Estimates, from a fitted model

Table. ML-estimated microhardness [GPa].
Au0.9S0.1 is 1.3
TaNbVReW is 6.8
Nb3Ni2 is 9
Ge5K4O12 is 4.0
FeCo0.85V0.15NiPd is 2.2
Eu3In5O12 (Ia-3d, cubic) is 10
Nb0.94V0.06Cu3Te4 is 2.9
Nb1.4Zr0.6AlC is 6.2
C2Mn13 is 9
Ag2CuPSe4 is 1.7
CCeCo3 (Pm-3m, cubic) is 7.0
BaC3MoZr is 11
Cu1.92O0.741Se0.039N0.3 is 2.6
CoNiOSn is 5.5
CoCrNiPt is 2.4
BeCCo is 10